| compound | functional | remark | change in threshold voltage [V] |
|---|---|---|---|
| amorphous SiO2/HfO2 stack with an oxide layer whose cations are 50% calcium and 50% titanium at a combined areal density of 3.6×10¹⁴ cm⁻² | ML-r²SCAN | a learned potential made the glass; this method failed a lab check; the HfO2 is largely crystalline | -0.442 |
| amorphous SiO2/HfO2 with an oxide layer of 50% Ga and 50% Pr | ML-r²SCAN | a learned potential made the glass; this method failed a lab check; the HfO2 is largely crystalline | -0.331 |
| (Ba,Sn)Ox-inserted amorphous SiO2/HfO2 (inserted cations: 50% Ba, 50% Sn) | ML-r²SCAN | a learned potential made the glass; this method failed a lab check; the HfO2 is largely crystalline | -0.796 |
| (Sm,Ga)Ox-inserted amorphous SiO2/HfO2 (inserted cations: 75% Sm, 25% Ga) | ML-r²SCAN | a learned potential made the glass; this method failed a lab check; the HfO2 is largely crystalline | -0.390 |
| amorphous SiO2/HfO2 stack with an oxide layer whose cations are 50% scandium and 50% vanadium at a combined areal density of 3.6×10¹⁴ cm⁻² | ML-r²SCAN | a learned potential made the glass; this method failed a lab check; the HfO2 is largely crystalline | -0.157 |
| (W,Sc)Ox-inserted amorphous SiO2/HfO2 (inserted cations: 75% W, 25% Sc) | ML-r²SCAN | a learned potential made the glass; this method failed a lab check; the HfO2 is largely crystalline | -0.156 |
| (Ta,Pr)Ox-inserted amorphous SiO2/HfO2 (inserted cations: 75% Ta, 25% Pr) | ML-r²SCAN | a learned potential made the glass; this method failed a lab check; the HfO2 is largely crystalline | -0.241 |
| (Cs,Ca)Ox-inserted amorphous SiO2/HfO2 (inserted cations: 75% Cs, 25% Ca) | ML-r²SCAN | a learned potential made the glass; this method failed a lab check; the HfO2 is largely crystalline | -1.981 |
| (Nb,Na)Ox-inserted amorphous SiO2/HfO2 (inserted cations: 50% Nb, 50% Na) | ML-r²SCAN | a learned potential made the glass; this method failed a lab check; the HfO2 is largely crystalline | -1.022 |
| (Sm,Tm)Ox-inserted amorphous SiO2/HfO2 (inserted cations: 50% Sm, 50% Tm) | ML-r²SCAN | a learned potential made the glass; this method failed a lab check; the HfO2 is largely crystalline | -0.375 |
| (Yb,Ba)Ox-inserted amorphous SiO2/HfO2 (inserted cations: 75% Yb, 25% Ba) | ML-r²SCAN | a learned potential made the glass; this method failed a lab check; the HfO2 is largely crystalline | -0.629 |
| amorphous SiO2/HfO2 with an oxide layer of 75% Li and 25% Nb | ML-r²SCAN | a learned potential made the glass; this method failed a lab check; the HfO2 is largely crystalline | -0.805 |
| (Na,W)Ox-inserted amorphous SiO2/HfO2 (inserted cations: 50% Na, 50% W) | ML-r²SCAN | a learned potential made the glass; this method failed a lab check; the HfO2 is largely crystalline | -1.008 |
| amorphous SiO2/HfO2 with an oxide layer of 50% Pr and 50% P | ML-r²SCAN | a learned potential made the glass; this method failed a lab check; the HfO2 is largely crystalline | -0.463 |
| (Sc,Sr)Ox-inserted amorphous SiO2/HfO2 (inserted cations: 75% Sc, 25% Sr) | ML-r²SCAN | a learned potential made the glass; this method failed a lab check; the HfO2 is largely crystalline | -0.453 |
| amorphous SiO2/HfO2 with an oxide layer of Ag, at 10.9×10¹⁴ cations/cm² | ML-r²SCAN | a learned potential made the glass; this method failed a lab check; the HfO2 is largely crystalline | -0.945 |
| (Y,Al)Ox-inserted amorphous SiO2/HfO2 (inserted cations: 75% Y, 25% Al) | ML-r²SCAN | a learned potential made the glass; this method failed a lab check; the HfO2 is largely crystalline | -0.288 |
| (Ta,P)Ox-inserted amorphous SiO2/HfO2 (inserted cations: 75% Ta, 25% P) | ML-r²SCAN | a learned potential made the glass; this method failed a lab check; the HfO2 is largely crystalline | -0.307 |
| (Eu,Y)Ox-inserted amorphous SiO2/HfO2 (inserted cations: 75% Eu, 25% Y) | ML-r²SCAN | a learned potential made the glass; this method failed a lab check; the HfO2 is largely crystalline | -0.404 |
| amorphous SiO2/HfO2 stack with an oxide layer whose cations are 50% molybdenum and 50% scandium at a combined areal density of 3.6×10¹⁴ cm⁻² | ML-r²SCAN | a learned potential made the glass; this method failed a lab check; the HfO2 is largely crystalline | -0.162 |
| (Sm,Ta)Ox-inserted amorphous SiO2/HfO2 (inserted cations: 75% Sm, 25% Ta) | ML-r²SCAN | a learned potential made the glass; this method failed a lab check; the HfO2 is largely crystalline | -0.357 |
| amorphous SiO2/HfO2 with an oxide layer of 75% Mo and 25% Gd | ML-r²SCAN | a learned potential made the glass; this method failed a lab check; the HfO2 is largely crystalline | -0.271 |
| (Y,Mo)Ox-inserted amorphous SiO2/HfO2 (inserted cations: 75% Y, 25% Mo) | ML-r²SCAN | a learned potential made the glass; this method failed a lab check; the HfO2 is largely crystalline | -0.318 |
| (Nd,Y)Ox-inserted amorphous SiO2/HfO2 (inserted cations: 75% Nd, 25% Y) | ML-r²SCAN | a learned potential made the glass; this method failed a lab check; the HfO2 is largely crystalline | -0.545 |